1. β-Y2O3/β-Ga1.75In0.25O3 heterojunction grown on β-Ga2O3(−201): an ML model of a dielectric-dependent hybrid + SOC (remark: this method failed a lab check) hole barrier from β-Y2O3 into β-In0.25Ga1.75O3 -0.03 eV
2. Mg8Cd2SeS9 (space group #156), temperature: 300: ML-DFT (r2SCAN) average LTC at 300 K excluding isotope scattering, from r2SCAN Boltzmann transport calculations 12.0 W/m·K
3. amorphous Ni77La23 oxide: ML-DFT (r2SCAN) (remark: a learned potential made the glass) dielectric constant κ (static) 16.5
4. thallium(0001)/monolayer molybdenum disulfide contact: ML-r2SCAN+rVV10 work per unit area to rigidly separate the interface 0.50 J/m2
5. Cs3Sr3Mn2Be3Te3Se7 (space group #160): ML-hybrid DFT (HSE06) estimated bandgap 1.06 eV
6. La2ScBi5Se6S6 (space group Cc), As on Sc's site: ML-r2SCAN+rVV10 with HSE06 band edges (remark: further charges may be stable) E(1+/0) - E_VBM 0.46 eV
7. YLF(112) covered by indium(101): ML-r2SCAN+rVV10 with HSE06 band edges φ_Bn 3.64 eV
8. W(110) on KBr(110) (rock salt structure): ML-r2SCAN+rVV10 with HSE06 band edges φ_Bn 1.74 eV